A machine-learned model estimated all of the following values to approximate the stated functional; they are not calculations or measurements. Some random noise has been added.

For the pair binding energy (neutral defects, isolated defects minus complex) of a Ti vacancy adjacent to an As atom occupying an O lattice site in antiferrodistortive strontium titanate, ML-estimated HSE06 yields about 7.42 eV.
ML-estimated HSE06 puts the complex binding energy (neutral pair from neutral constituents, positive means attraction) for a molybdenum–silver defect pair (Mo_B–Ag_i) in h-boron nitride at about 1.75 eV.
Density functional theory with ML-estimated HSE06 puts the binding energy of the complex for neutral defects (positive if bound) for the complex formed by Al in an interstitial position and Zr on a lattice site in C (Fd-3m) at 2.5 eV.
Question: For Si at the Te position adjacent to an interstitial Na atom (Si_Te–Na_i) in cadmium telluride (CdTe), what is the binding energy of the complex (> 0 is attractive) for neutral pair from neutral constituents in ML-estimated HSE06? Answer: 1.0 eV.
